A fitted model's guesses for materials that may not exist (not first-principles results).

ML-r2SCAN with HSE06 band edges predicts that the H-terminated diamond (100)/ScNi₂Ga interface (remark: this method failed a lab check) has a Schottky barrier height for electrons of 4.5 eV.

ML-r²SCAN gives the Si (111)/IrSn interface, with segregated Se an interface energy per unit area of -0.1 J/m².

ML-r2SCAN+rVV10 predicts that single-layer BiOBr contacted by Pt (110) has an unrelaxed work of separation W_sep of 0.7 J/m².

ML-r²SCAN gives a dilute Y solute in bcc niobium an enthalpy of solution from the pure element of 1.5 eV.

ML-r²SCAN gives trigonal LaAl₂FeBi₂Au₂ (P3m1) a ΔHf of -0.3 eV per atom.

an ML model of a learned potential predicts that germanium-silicon-antimony-tellurium glass (27 at.% Ge, 17 at.% Si, 20 at.% Sb and 36 at.% Te) has a mass density of 5.1 g/cm³.

ML-r²SCAN predicts that K2Ge2TaNbO10 (P-1) has an average electron effective mass of 2.0 m_e.

ML-HSE06 gives amorphous Ce55Ge30Al11Y4 oxide (remark: a learned potential made the glass) a predicted E_gap (incl. tail states) of 4.0 eV.

ML-r²SCAN predicts that tetragonal RbTaSBr₄ (P4/n) has a B0 of 11 GPa.

an ML model of a learned potential gives gallium-arsenic-tellurium glass (28 at.% Ga, 13 at.% As and 59 at.% Te) a mass density of 5.2 g/cm³.

ML-r2SCAN with hybrid band edges predicts that a-PNbO₅ in contact with 4H-SiC (remark: a learned potential made the glass; this method failed a lab check) has an electron barrier height of 0.9 eV.

ML-r2SCAN+U predicts that Zn8Fe7WO24 (Pm-3m) has a ΔHf of -1.5 eV per atom.

ML-HSE06 with spin–orbit coupling predicts that the Al₀.₀₆₂₅Ga₀.₉₃₇₅Sb/AlP₀.₃₁₂₅Sb₀.₆₈₇₅ heterojunction, pseudomorphic on InAs(110) (remark: this method failed a lab check) has a VBO (Al₀.₀₆₂₅Ga₀.₉₃₇₅Sb − AlP₀.₃₁₂₅Sb₀.₆₈₇₅) of 0.6 eV.

ML-r2SCAN+rVV10 gives hexagonal Sr₂PdF₆ (P6̄m2) (temperature: 300 K) a κL (isotopically pure) of 2.5 W/mK.

ML-r2SCAN+rVV10 predicts that monoclinic CH₈LuLiN₂O (C2/c) has a mh* of 5 m_e.

ML-r²SCAN gives tetragonal Sr₂Na₂Ir₄P (I4/mmm) a ΔHf of -0.3 eV per atom.

ML-r2SCAN with HSE06 band edges predicts that the N_O defect in triclinic BiCuW₂O₈ (P1̄) (remark: further charges may be stable) has a (0/-) thermodynamic transition level above the valence band edge of 0.6 eV.

ML-r2SCAN+rVV10 gives Li₂O (111) (antifluorite type) with a TiAl (101) overlayer (remark: this method failed a lab check) a work of separation of 0.5 J/m².

ML-r²SCAN gives amorphous Fe69B18Co7C6 (remark: a learned potential made the glass) a mass density of 7.4 g/cm³.

ML-r²SCAN predicts that a-SiO₂/HoO_x/a-HfO₂ (10.9×10¹⁴ Ho atoms/cm² in the interlayer) (remark: a learned potential made the glass; this method failed a lab check; the HfO2 is largely crystalline) has a threshold voltage shift ΔVth of -0.34 V.

ML-r²SCAN gives tetragonal Ba₂In₇Se (P4̄m2) a plasma frequency ωp of 3.8 eV.

ML-r2SCAN+rVV10 predicts that monoclinic CaCuMnTe₃ (P2₁/m) has a modulus of rigidity (G) of 15 GPa.

ML-r²SCAN predicts that monoclinic Cs₃TaV₂O₆F₆ (Pc) has a B0 of 35 GPa.

ML-r²SCAN predicts that La2SrPtO6 (P21/c) has an ε_inf of 4.9.